Surrogate-model predictions for materials that may not exist.

At the ML-r²SCAN with HSE06 band edges level, a vacant oxygen site in Mg4Al6Zn2Ni6O27 (#165) (remark: further charges may be stable) shows an ε(+/0) − E_v of 1.53 eV.

According to ML-r²SCAN+rVV10, MgAl3Bi (#2) has a rigidity modulus of 16.0 GPa.